Machine-learning estimates for materials that may not exist (not calculations).

With ML-r2SCAN, we obtain for Al₃TlRb₂F₁₂ [R-3m, #166] a r2SCAN gap without the coupling of 5.99 eV.
With ML-r2SCAN, we obtain for PdLi₂Se₂ [Cmc2₁, #36] a r2SCAN gap without the coupling of 0.92 eV.
With ML-r2SCAN, we obtain for C15H13BrN2 [P-1] a r2SCAN gap without the coupling of 3.07 eV.
With ML-r2SCAN, we obtain for ScRb₃Br₆ [P4₂/m, #84] a r2SCAN gap without the coupling of 3.72 eV.
Calculations on B₁₇H₁₇ClO₃ [P-1, #2] with ML-r2SCAN yield a r2SCAN gap without the coupling of 4.65 eV.
With ML-r2SCAN, we obtain for Co₄OS₃ [Pmn2₁, #31] a r2SCAN gap without the coupling of 0.51 eV.
With ML-r2SCAN, we obtain for Si₁₄H₁₂N₂O₈ [P-1, #2] a r2SCAN gap without the coupling of 3.07 eV.
With ML-r2SCAN, we obtain for Ba3HfTa2Ag2S11 [P21/m] a r2SCAN gap without the coupling of 0.89 eV.
Calculations on C₁₂H₁₄CdCl₄O₂ [P2₁/c, #14] with ML-r2SCAN yield a r2SCAN gap without the coupling of 3.67 eV.
Calculations on CsK₂AsAuS₄ [C2/m, #12] with ML-r2SCAN yield a r2SCAN gap without the coupling of 1.57 eV.
With ML-r2SCAN, we obtain for RbCsBi2O4 [Pnna] a r2SCAN gap without the coupling of 2.92 eV.
Calculations on ordered Mg₀.₇₅Hg₀.₂₅Te [P-43m, #215] with ML-r2SCAN yield a r2SCAN gap without the coupling of 1.59 eV.